## Cs₂KIn₃F₁₂ (cesium potassium indium fluoride) (R-3m, No. 166)
ML-DFT-HSE06 results
high-frequency relative permittivity: 2.07